Estimated by a model fitted to DFT

compound	functional	remark	work of separation [J/m²]
Cr(110)/Gd₂BiO₂(101)	ML-predicted r2SCAN+rVV10	-	2.39
Ca(001) on Sr-ended SrHfO₃(101)	ML-predicted r2SCAN+rVV10	this method failed a lab check: a work of adhesion's change between two substrates	0.66